{"formula": "pyrochlore Ce₂Nd₂O₇", "case": "substitutional Mg impurity at the Nd site (MgNd)", "xc": "ML-HSE06", "remark": "further charges may be stable; 4f levels left out", "(−1/0) charge transition level above the VBM [eV]": 0.8}